| crystal | symmetry | case | method | remark | result |
|---|---|---|---|---|---|
| (111)-oriented cubic Fe$_{6}$CrV surface | Pm$\bar{3}$ | - | ML-r²SCAN | - | γ$_{surf}$ 2.54 J/m^2 |
| La2YMgCo | C2/m | - | ML-r²SCAN | - | E$_{f}$ -0.04 eV atom⁻¹ |
| monoclinic Ga$_{2}$Cs$_{4}$O$_{5}$ | Cm | - | ML-r²SCAN+rVV10 | without LO-TO splitting | highest optical phonon frequency at Γ 709 cm⁻¹ |
| Cs2LiScAs2(010) surface | Cmce | - | ML-r²SCAN+rVV10 | - | VBM depth below vacuum 1.67 eV |
| trigonal CsFeSe$_{2}$O$_{8}$ | P$\bar{3}$ | - | ML-r²SCAN+U and HSE06 | - | ε(0) 7.7 |
| KNbO$_{3}$/PbSnO$_{3}$, coherently strained to (001)-oriented AgTaO$_{3}$ | - | - | an ML model of a dielectric-dependent hybrid with spin–orbit coupling | this method failed a lab check | CBO (PbSnO$_{3}$ relative to KNbO$_{3}$) 0.77 eV |
| Ge/In$_{0.125}$Al$_{0.5625}$Ga$_{0.3125}$As$_{0.375}$Sb$_{0.625}$, coherently strained to (110)-oriented Ge | - | - | ML-HSE06 with spin–orbit coupling | this method failed a lab check | VBO (Ge relative to In$_{0.125}$Al$_{0.5625}$Ga$_{0.3125}$As$_{0.375}$Sb$_{0.625}$) 0.00 eV |
| TaNi$_{3}$(001) on top of NiSi(111), lattice match 4 | - | - | ML-r²SCAN+rVV10 | this method failed a lab check | W$_{sep}$ 4.24 J/m^2 |
| C6H4ClFO | P21/c | - | ML-HSE | - | estimated bandgap energy 4.24 eV |
| Ga$_{28}$In$_{19}$Te$_{53}$ glass | - | - | ML-r²SCAN with HSE06's shift | a learned potential made the glass; this method failed a lab check | estimated Tauc gap 0.86 eV |
| tetragonal Zn$_{3}$Mg$_{2}$SeS$_{4}$ | I$\bar{4}$m2 | Mg-site Fe | ML-r²SCAN with HSE06 band edges | further charges may be stable | (-/0) level relative to the valence band maximum 3.34 eV |
| (11$\bar{2}$0)-oriented rhombohedral GaZn$_{3}$PS$_{3}$ surface | R3m | - | ML-r²SCAN | - | VBM depth below vacuum 5.98 eV |
| amorphous Ga46Se54 | - | - | ML-r²SCAN+rVV10 | a learned potential made the glass | elastic modulus (E) 44.2 GPa |
| amorphous Sb74Sc20Y6 oxide | - | - | an ML model of a learned potential | - | specific mass 4.39 g/cm³ |
| Ir2FeO | Fm-3m | - | ML-r²SCAN | without LO-TO splitting | highest optical phonon frequency at Γ 418 cm⁻¹ |
| K3Sc3AgMg3CdInSe5S7 | P1 | P on S's site | an ML model of the study of a defect (r²SCAN+rVV10, against HSE06's band edges, with one trapped carrier's self-interaction removed) | further charges may be stable | defect formation energy E$_{f}$ (E$_{F}$ at midgap, most favorable chemical potentials) 1.75 eV |